Mg4IrPdGa2 [P-6m2] / ML-r2SCAN / σ_abs/V for a small spherical nanoparticle in water at λ = 700–1350 nm 6.37 μm²/μm³
Sc2Al9Ga [P4/mmm] / ML-r2SCAN / average volume per atom 16.9 Å³/atom
GeNi7 [Fm-3m] / ML-r2SCAN / reflectance at 550 nm 64.7 %
ErTiCrTeHO9 [C2/c], neutral vacant Cr site (Va_Cr), Cr-rich / ML-r2SCAN (remark: 4f moments left out) / change in total magnetization 0.66 μB